This document contains no calculations or measurements, only machine-learned estimates of what each named method would give. Some random noise has been added.

Question: For Ru(0001) in contact with TiO2(110) (rutile structure) across an interface containing chromium at a dose of 1.2e15 cm^-2 (remark: this method failed a lab check: a work of adhesion's change between two substrates), what is the relaxed work of separation (impurity left on the energetically preferred surface) in ML-estimated r2SCAN+rVV10? Answer: 3.18 J/m^2.
The value we adopt for the ML-estimated r²SCAN relaxed separation work (lower of the values for leaving the impurity on the film or on the substrate) of the interface between Pt(001) and HfO2(101) (tetragonal zirconia structure) containing 1.0e15 oxygen atoms per square centimetre (remark: not checked against measurements) is 0.7 J/m^2.
This section concerns the Cu(111)/Pd2Si(10-11) (Fe2P type) stack with 4.7 nitrogen atoms per square nanometre between the layers (remark: this method has passed no lab check, and failed one on pairs that react), whose work of separation after relaxation in ML-estimated r2SCAN+rVV10 is 2.43 J/m^2.
If you need the impurity-modified work of separation for Mo(110) deposited over hydrogen at 12.3 atoms per nm² on CoSi(110) (FeSi type) (remark: this method has passed no lab check, and failed one on pairs that react), ML-estimated r2SCAN+rVV10 gives 1.93 J/m^2.
As for the Pd(111)/BeO(10-10) (wurtzite type) junction incorporating 11.4 atoms/nm² of hydrogen (remark: this method failed a lab check: a work of adhesion's change between two substrates), the separation energy per unit area (after relaxation, impurity kept on the side that minimizes the energy) with ML-estimated r2SCAN+rVV10 comes out at about 0.5 J/m^2.
Within ML-estimated r2SCAN+rVV10, the work of separation for Cu3Au(111) in contact with TiSi2(111) (C49 structure) across an interface containing 2/3 ML of boron (remark: this method has passed no lab check, and failed one on pairs that react) comes to 2.2 J/m^2.
ML-estimated r2SCAN+rVV10 puts the relaxed interfacial work of separation for the Re(0001)/MgO(110) (rock salt type) interface with 4.6 atoms/nm² of zirconium (remark: this method failed a lab check: a work of adhesion's change between two substrates) at 2.4 J/m^2.
If you need the work of separation after relaxation for the interface between Sn(100) and TaN(10-10) (tungsten carbide structure) containing chromium impurities at 4.0e14 cm⁻² (remark: this method has passed no lab check, and failed one on pairs that react), ML-estimated r2SCAN+rVV10 gives 1.52 J/m^2.
Going by ML-estimated r²SCAN, the interfacial work of separation (both surfaces relaxed, impurity retained by the one that binds it more strongly) for W(110) deposited over a sheet density of 8.1e14 nitrogen atoms per cm² on HfN(110) (rock salt type) (remark: not checked against measurements) should be 3.42 J/m^2.
Turning to Al(001) on MgB2(10-11) (aluminium diboride type) with an amount of oxygen equivalent to 1.12 ML between them (remark: not checked against measurements), the ML-estimated r²SCAN relaxed work of separation (cost per unit area of detaching the film, with the impurity on the more favourable face) amounts to 0.34 J/m^2.
We consider the Cu(111)/LaScO3(100) (orthorhombic perovskite type) interface after the addition of carbon at 0.62 monolayer coverage (remark: this method failed a lab check: a work of adhesion's change between two substrates), for which the ML-estimated r2SCAN+rVV10 film-substrate work of separation (including relaxation, with the impurity remaining on the surface where it is more stable) is about 0.9 J/m^2.
The short answer is that the ML-estimated r²SCAN work of separation after relaxation for the W(110)/HfO2(-111) (baddeleyite structure) interface with an amount of phosphorus equivalent to 1/2 ML (remark: not checked against measurements) is 0.39 J/m^2.
